Estimates, from a fitted model

# ML-estimated volume per atom [Å³ per atom]; ML-estimated energy of formation [eV/at.]; ML-estimated Debye temperature Θ_D [kelvin]; ML-estimated compression modulus [GPa]; ML-estimated highest phonon frequency ω_max [cm^-1]
Rb2H16Pb3C4I8N4: 20.3, -0.40, 140, 13, 2800
CuBiO(PO4) (P-1): 12.57, -1.8, 350, 68, 1100
TbGaCu2: 16.71, -0.44, 270, 90, 200
KAlTe1.9S0.1 (I4/mcm): 32.0, -1.0, 170, 20, 370
Ca6Na2Cr2Ru2O17: 12.76, -2.4, 430, 90, 820
TbNbS4: 21.3, -1.6, 290, 80, 420
LaNi4As12 (Im-3): 17.72, -0.39, 350, 110, 280
InCaO3: 12.92, -2.4, 460, 140, 640
Nb2TlSi: 18.24, -0.26, 290, 140, 430
RbNaNdNbO5: 15.70, -2.9, 360, 75, 790
LaIrIn0.02Al3.98Si2: 18.25, -0.68, 410, 110, 420
NbIrGa: 15.59, -0.56, 290, 220, 260
KSm6AgO10: 15.58, -3.3, 360, 120, 630
Ba1.6Ca0.4GdNbCe0.016O6.032: 14.90, -3.4, 410, 140, 780
Mg3PtO4F2: 10.70, -2.5, 490, 140, 720
Sr2CrSbO6: 12.29, -2.6, 480, 160, 790
NdCoGe2 (Cmcm): 18.42, -0.67, 320, 110, 280
Ga2Co: 14.31, -0.26, 410, 130, 290
Sr2CoCl2O8: 14.67, -1.4, 310, 43, 1000
CsCrH3SO8: 14.05, -1.5, 220, 17, 2500
Nd21Fe8Bi7C12: 21.8, -0.57, 230, 80, 540
YGaWO6: 11.81, -2.7, 450, 160, 860
Te3AsINClF6: 22.1, -1.2, 150, 16, 960
LiB3H18Bi5 (P21/c): 13.51, -0.02, 190, 18, 2800